Estimates for ideal, clean interfaces

ML-predicted r2SCAN+rVV10 predicts that cubic ZrO₂(111) on a cubic InSb(111)A substrate has a W_sep of 0.4 J/m2.